Machine-learning estimates, not calculations

- cubic CdTe(110) with a monoclinic ZrTe3(10-1) overlayer: estimated r²SCAN+rVV10 (remark: this method failed a lab check: work of separation) work of separation 0.33 J/m2
- Pm-3m HfRu(110) on I-42d AgAlTe2(101): estimated r²SCAN+rVV10 (remark: this method failed a lab check: work of separation) work of separation 2.03 J/m2